Machine-learning estimates, not calculations

Compound	Symmetry	System	Theory	Remark	Result
HfZrO4	Pc	nearest-neighbour pair of Ga occupying one Hf site and Sb on the Zr sublattice, an ordered alloy	ML-predicted HSE06	-	E_B (neutral) 3.8 eV
4H-SiC	-	first-neighbour pair formed by B on the C sublattice and the Pd_Si substitutional defect	estimated HSE06	-	energy gain upon B_C(0) + Pd_Si(0) → B_C–Pd_Si(0) 1.53 eV
rhombohedral LaAlO3	-	As_La-Zr_La complex	ML-estimated HSE06	-	binding energy of the -3 complex 0.92 eV
wurtzite GaN	-	As_Ga-La_Ga pair	surrogate HSE06	shallow levels aren't counted	+2/0 level relative to the VBM 2.44 eV